| compound | symmetry | theory | absorption of a small sphere in water (700 to 1350 nm) [μm²/μm³] |
|---|---|---|---|
| Y3AgSn3 | C2/m, #12 | ML-r2SCAN meta-GGA | 6.19 |
| Mg2Rh5Si3 | Cmc21, #36 | ML-r2SCAN meta-GGA | 5.17 |